Estimates, from a fitted model

Answer: the room-temperature ML-estimated lattice parameter of Ba3Sc2O8 [R-3m] is 3.555 Å.